Machine-learning estimates, not calculations

formula	symmetry	case	functional	remark	result
monoclinic hafnia	P21/c, monoclinic	B incorporated on the Hf sublattice neighboring Mg incorporated on the Hf sublattice	estimated HSE06	-	binding energy (positive if they attract) (B_Hf(0) + Mg_Hf(0) → B_Hf–Mg_Hf(0)) 1.37 eV
3C-silicon carbide	F-43m, cubic	Bi incorporated on the C sublattice neighboring P incorporated on the Si sublattice	ML-estimated HSE06	-	binding energy (positive if they attract) (Bi_C(+1) + P_Si(+1) → Bi_C–P_Si(+2)) -0.21 eV
alpha-Al2O3	R-3c	B on Al's site next to Li on Al's site	ML-predicted HSE06	shallow levels aren't counted	transition level above valence band (+2/+1) 0.46 eV